NaAlH4 (I41/a), at 300 K / ML-r2SCAN meta-GGA / isotopically pure lattice thermal conductivity 2.8 W/(m K)